Approximate values: calculated results with some random noise added.

The short answer is that the approximate r2SCAN with HSE06 band edges hole Schottky barrier for a film of TiZn<sub>2</sub> on InGaAs<sub>2</sub>(001) (remark: this method failed its lab check) is about 0.50 eV.
The approximate HSE functional places the E<sub>b</sub> for Fermi level at the host's own trapped hole's level (energy cost of separating the pair) for a nearest-neighbor Sn<sub>Hf</sub>–O<sub>i</sub> pair in monoclinic HfO<sub>2</sub> at -0.21 eV.
What does approximate HSE give for the E<sub>b</sub> for neutral defects (energy cost of separating the pair) of a nearest-neighbor As<sub>Si</sub>–P<sub>Si</sub> pair in zincblende SiGe (ordered alloy phase) (remark: As_Si–P_Si(+1) can rearrange into a lower defect; As_Si–P_Si can rearrange into a lower defect; P_Si(+1) can rearrange into a lower defect)? 0.03 eV.
Checked the approximate r²SCAN ΔE<sub>seg</sub> (bulk Ge → interface) for O as an interstitial at the interface of Ge on Si0.25Ge0.75(001) (0.79×10¹⁴ per cm²) (remark: the alloy is an ordered stand-in) and got about -1.85 eV.
The approximate r2SCAN with HSE06 band edges functional places the hole Schottky barrier for the crystalline Os–a-ZrO<sub>2</sub> interface, with 4.5 O/nm² at the interface (remark: a learned potential made the glass; doubtful) at 2.57 eV.
The value we adopt for the approximate r²SCAN grain boundary segregation energy for the lowest-energy site of Ti in W at 800 K is about 0.15 eV.
Density functional theory with approximate HSE06+SOC puts the electron barrier height shift for sample 3 of the Si/amorphous Ni<sub>0.50</sub>Si<sub>0.50</sub> junction with Si replaced by As at site 1 of the film (neighbour shell of 1 Ni and 3 Si) at about -0.2 eV.
The approximate r²SCAN functional places the E<sub>b</sub> for F<sub>O</sub>[+] + N<sub>O</sub>[-] -> (F<sub>O</sub>–N<sub>O</sub>)[0] (energy cost of separating the pair) for a nearest-neighbor F<sub>O</sub>–N<sub>O</sub> pair in cubic Sc<sub>2</sub>O<sub>3</sub> (Ia-3) at 0.87 eV.
Q: What is the approximate r²SCAN peak energy of the highest guest-atom jump for vacancy-mediated Ca diffusion on the Cd sublattice in CdTe (doubly negative)? A: about 0.3 eV.
The approximate r²SCAN solute-vacancy binding energy (positive = attractive) for vacancy-mediated Cu diffusion on the Ti sublattice in hcp Ti (P6<sub>3</sub>/mmc) is 0.0 eV.
Applied to Ga migration by the interstitial mechanism in CaF2 (Fm-3m, fluorite-type, charge +3) (remark: r2SCAN's barrier changed by -0.60 eV from the smaller supercell to the larger, so it may not be converged in the cell's size), approximate HSE gives the ΔE<sub>m</sub> for 3D migration as 1.50 eV.
